ML-r²SCAN+U gives the neutral V$_{Si}$ defect in CrLiSiO$_{4}$ [P4$_{1}$22] (Si-rich regime) a formation energy of 11.3 eV. ML-r2SCAN meta-GGA predicts that the neutral V$_{Si}$ defect in La$_{3}$Si$_{5}$ [Cmcm] (Si-rich regime) has a formation energy of 0.6 eV. ML-r²SCAN+rVV10 predicts that a neutral Sr vacancy in Sr8P5I [I-4] (Sr-rich) has a formation energy of 3.9 eV. ML-r²SCAN+rVV10 predicts that the neutral V$_{S}$ defect in Ba$_{2}$SP [Fm$\bar{3}$m] (S-rich regime) has a formation energy of 4.3 eV. ML-r²SCAN+rVV10 gives the neutral V$_{Te}$ defect in Al$_{5}$CuTe$_{8}$ [C2] (Te-rich regime) a formation energy of 2.5 eV. ML-r2SCAN meta-GGA gives the neutral V$_{N}$ defect in Sc$_{3}$Zr$_{36}$BN$_{36}$ [P$\bar{1}$] (N-rich regime) a formation energy of 2.8 eV. ML-r2SCAN meta-GGA predicts that the neutral V$_{Sc}$ defect in Ni$_{5}$Sc$_{4}$Sr [P4/mmm] (Sc-rich regime) has a formation energy of 2.5 eV. ML-r2SCAN meta-GGA predicts that the neutral V$_{N}$ defect in SrB$_{5}$C$_{2}$N$_{3}$ [Cmcm] (N-rich regime) has a formation energy of 6.6 eV. ML-r2SCAN meta-GGA gives the neutral V$_{Cr}$ defect in CrTi$_{2}$Sc$_{2}$Si [P4mm] (Cr-rich regime) a formation energy of 1.2 eV. ML-r2SCAN meta-GGA predicts that the neutral V$_{S}$ defect in MoMgS$_{4}$ [P$\bar{4}$2m] (S-rich regime) has a formation energy of 1.8 eV. ML-r²SCAN+rVV10 gives a neutral K vacancy in K4CP2O7·2H2O [P-4] (K-rich) a formation energy of 4.1 eV. ML-r2SCAN meta-GGA gives the neutral V$_{Pd}$ defect in Os$_{7}$Pd$_{2}$Ca$_{2}$Sr [P3m1] (Pd-rich regime) a formation energy of 1.6 eV. ML-r2SCAN meta-GGA predicts that a neutral Te vacancy in Sr2Ga2Te5 [Cc] (Te-rich) has a formation energy of 1.5 eV. ML-HSE06+D3 predicts that the neutral V$_{Se}$ defect in AuLaSe$_{2}$ [Pnma] (Se-rich regime) has a formation energy of 2.2 eV. ML-r2SCAN meta-GGA gives the neutral V$_{Cl}$ defect in Ag$_{7}$Ca$_{7}$NaGeCl$_{24}$ [I4/m] (Cl-rich regime) a formation energy of 3.5 eV. ML-r²SCAN+U gives a neutral O vacancy in Ge5W3O20 [P1] (O-rich) a formation energy of 0.9 eV. ML-r²SCAN+U predicts that the neutral V$_{O}$ defect in Ir$_{2}$Mn$_{2}$O$_{7}$ [Fd$\bar{3}$m] (O-rich regime) has a formation energy of 1.9 eV. ML-r2SCAN meta-GGA gives the neutral V$_{Y}$ defect in Fe$_{2}$YGe$_{2}$ [I4/mmm] (Y-rich regime) a formation energy of 4.2 eV. ML-r2SCAN meta-GGA predicts that the neutral V$_{C}$ defect in Sn$_{4}$Hf$_{6}$Ge$_{3}$C [P4/nmm] (C-rich regime) has a formation energy of 1.4 eV. ML-r2SCAN meta-GGA gives the neutral V$_{C}$ defect in U$_{2}$Er$_{2}$C$_{3}$ [C2/m] (C-rich regime) a formation energy of 1.8 eV. ML-r2SCAN meta-GGA gives the neutral V$_{Ga}$ defect in Ga$_{2}$ZnTi [P4/mmm] (Ga-rich regime) a formation energy of 1.2 eV. ML-r2SCAN meta-GGA predicts that a neutral O vacancy in Sr2InNbO6 [Fm-3m] (O-rich) has a formation energy of 5.0 eV. ML-r2SCAN meta-GGA gives the neutral V$_{Sn}$ defect in Sn$_{4}$NiBe$_{5}$Li$_{2}$K$_{2}$Te$_{12}$ [C2] (Sn-rich regime) a formation energy of 1.1 eV. ML-r2SCAN meta-GGA predicts that the neutral V$_{C}$ defect in Zr$_{3}$ScC$_{2}$S$_{2}$ [P3m1] (C-rich regime) has a formation energy of 2.8 eV.